At the ML-r²SCAN with HSE06 band edges level, interstitial S in F2RuS in C2/m, No. 12 (remark: further charges may be stable) shows a (0/-1) defect level above the top of the valence band of 1.6 eV.
According to ML-r²SCAN with HSE06 band edges, a substitutional Ga impurity at the Ag site in Ag2P2Si in I-42d, No. 122 (remark: further charges may be stable) has a (0/-1) defect level above the top of the valence band of 0.9 eV.
At the ML-HSE06 hybrid DFT level, Mg vacancy in Mg3PSe4 in Pmn21 (remark: further charges may be stable) shows a (0/-1) defect level above the top of the valence band of 0.8 eV.
At the ML-r²SCAN with HSE06 band edges level, O vacancy in HfZr3O8 in P1 (remark: further charges may be stable) shows a (0/-1) defect level above the top of the valence band of 4.9 eV.
At the ML-HSE06 hybrid DFT level, a substitutional C impurity at the Bi site in BiCa4SbTe in I2_12_12_1, No. 24 (remark: further charges may be stable) shows a (0/-1) defect level above the top of the valence band of 0.4 eV.
According to ML-r²SCAN+rVV10 with HSE06 band edges, a substitutional C impurity at the Sb site in ordered In0.25Al0.75Sb in P-43m, No. 215 (remark: further charges may be stable) has a (0/-1) defect level above the top of the valence band of 0.0 eV.
According to ML-HSE06 hybrid DFT, a substitutional Mg impurity at the Y site in O10Si3SrY2 in P-1, No. 2 (remark: further charges may be stable) has a (0/-1) defect level above the top of the valence band of 1.0 eV.
According to ML-r²SCAN+rVV10 with HSE06 band edges, N on Te's site in HgCd2Te3 in Cmc21 (remark: further charges may be stable) has a (0/-1) defect level above the top of the valence band of 0.0 eV.
According to ML-HSE06 hybrid DFT, a substitutional Sb impurity at the Se site in nickel(II) diselenite (NiSe2O5) in Pbcn, No. 60 (remark: further charges may be stable) has a (0/-1) defect level above the top of the valence band of 1.4 eV.
According to ML-r²SCAN+rVV10 with HSE06 band edges, Se on Zn's site in MgZn3Se4 in P-4m2 (remark: further charges may be stable) has a (0/-1) defect level above the top of the valence band of 1.9 eV.
At the ML-r²SCAN with HSE06 band edges level, Cl vacancy in LiAgCl2 in R-3m (remark: further charges may be stable) shows a (0/-1) defect level above the top of the valence band of 3.1 eV.
According to ML-r²SCAN with HSE06 band edges, a substitutional N impurity at the O site in magnesium selenite (MgSeO3) in Pnma, No. 62 (remark: further charges may be stable) has a (0/-1) defect level above the top of the valence band of 2.2 eV.
According to ML-HSE06 hybrid DFT, O vacancy in Ca2BiSbO6 in C2/m (remark: further charges may be stable) has a (0/-1) defect level above the top of the valence band of 2.8 eV.
According to ML-DD-RSH-CAM, As at an interstitial site in BaCu2Se2 in Pnma, No. 62 (remark: further charges may be stable) has a (0/-1) defect level above the top of the valence band of 1.0 eV.
At the ML-DD-RSH-CAM level, a substitutional Co impurity at the Ga site in ordered CuGa0.5Al0.5Te2 in I-4, No. 82 (remark: further charges may be stable) shows a (0/-1) defect level above the top of the valence band of 0.0 eV.
At the ML-HSE06 hybrid DFT level, Al on Ag's site in LiAg2SbSeS3 in P1 (remark: further charges may be stable) shows a (0/-1) defect level above the top of the valence band of 1.6 eV.
At the ML-r²SCAN+rVV10 with HSE06 band edges level, O on Se's site in SiSe2 in Ibam (remark: further charges may be stable) shows a (0/-1) defect level above the top of the valence band of 2.7 eV.
According to ML-HSE06 hybrid DFT, a substitutional O impurity at the Se site in Mg2P2Se6 in R-3, No. 148 (remark: further charges may be stable) has a (0/-1) defect level above the top of the valence band of 2.4 eV.
According to ML-HSE06 hybrid DFT, a Se antisite on the B site in BCuSe2 in I-42d, No. 122 (remark: further charges may be stable) has a (0/-1) defect level above the top of the valence band of 0.9 eV.
According to ML-HSE06 hybrid DFT, a substitutional Al impurity at the Ge site in As2Ge3Te6 in Cm, No. 8 (remark: further charges may be stable) has a (0/-1) defect level above the top of the valence band of 0.2 eV.
According to ML-r²SCAN+rVV10 with HSE06 band edges, a substitutional Na impurity at the Ba site in AuBaLaSe2Te in Cmcm, No. 63 (remark: further charges may be stable) has a (0/-1) defect level above the top of the valence band of 0.0 eV.
According to ML-HSE06 hybrid DFT, a substitutional In impurity at the Si site in magnesium silicon diphosphide (MgSiP2) in Pna2_1, No. 33 (remark: further charges may be stable) has a (0/-1) defect level above the top of the valence band of 0.3 eV.
At the ML-DD-RSH-CAM level, a Mg antisite on the F site in magnesium difluoride (MgF2) in Cmce, No. 64 (remark: further charges may be stable) shows a (0/-1) defect level above the top of the valence band of 9.3 eV.
According to ML-r²SCAN with HSE06 band edges, a substitutional Sc impurity at the Sb site in ordered ZnSiSb0.5As1.5 in C2, No. 5 (remark: further charges may be stable) has a (0/-1) defect level above the top of the valence band of 0.4 eV.
At the ML-r²SCAN with HSE06 band edges level, a substitutional Ti impurity at the Ta site in Ni4O9Ta2 in P-3c1, No. 165 (remark: further charges may be stable) shows a (0/-1) defect level above the top of the valence band of 0.8 eV.
According to ML-DD-RSH-CAM, Sn on As's site in Al8In5Sb2As11 in I-4 (remark: further charges may be stable) has a (0/-1) defect level above the top of the valence band of 0.5 eV.
At the ML-HSE06 hybrid DFT level, a substitutional Zr impurity at the La site in lanthanum sesquioxide (La2O3) in P-3m1, No. 164 (remark: further charges may be stable) shows a (0/-1) defect level above the top of the valence band of 4.9 eV.
According to ML-r²SCAN with HSE06 band edges, a substitutional C impurity at the N site in Mg4N4Zr in P-1, No. 2 (remark: further charges may be stable) has a (0/-1) defect level above the top of the valence band of 1.3 eV.
At the ML-HSE06 hybrid DFT level, an As antisite on the Na site in sodium hexafluoroarsenate(V) (NaAsF6) in R-3, No. 148 (remark: further charges may be stable) shows a (0/-1) defect level above the top of the valence band of 6.4 eV.
According to ML-HSE06 hybrid DFT, a substitutional Li impurity at the Ca site in As2CaMg2 in P-3m1, No. 164 (remark: further charges may be stable) has a (0/-1) defect level above the top of the valence band of 0.0 eV.
According to ML-HSE06 hybrid DFT, a substitutional Li impurity at the Ca site in CaO4Zn3 in Cm, No. 8 (remark: further charges may be stable) has a (0/-1) defect level above the top of the valence band of 1.0 eV.
At the ML-HSE06 hybrid DFT level, W vacancy in WS2 in R3m (remark: further charges may be stable) shows a (0/-1) defect level above the top of the valence band of 0.3 eV.